Surrogate-model predictions

When one Zn atom in place of a host Ga atom directly beside the Cd_Ga substitutional defect in hexagonal GaN is calculated with estimated HSE06, the binding energy (positive if they attract) (Cd_Ga(0) + Zn_Ga(0) → Cd_Ga–Zn_Ga(0)) is 0.36 eV.
We ran ML-estimated HSE06 on a complex of a Fe_Mg substitution and a H_i interstitial in rock-salt MgO and found that its binding energy of the +1 complex is 0.78 eV.